Estimates, from a fitted model

For each compound: ML-estimated bulk modulus [GPa]; ML-estimated shear modulus [gigapascals]; ML-estimated enthalpy of formation [eV per atom]; ML-estimated Debye temperature [K]; ML-estimated atomic volume [Å³]
Ba0.97Eu0.03TiO3, 120 76 -3.46 419 12.84
TlHF2, 20 6.8 -1.70 146 15.92
Al4Ag4Si3O14, 90 30.2 -2.54 379 13.53
Rb(FeSb3)4, 80 48.0 -0.13 276 23.3
V2Ni, 200 70 -0.12 437 12.85
CoEuS2I, 36 18.7 -1.27 195 24.2
RbBa2, 5.8 2.91 0.00 87.0 70.2
ZrCd2Te2Se2, 33 15.9 -0.86 172 28.7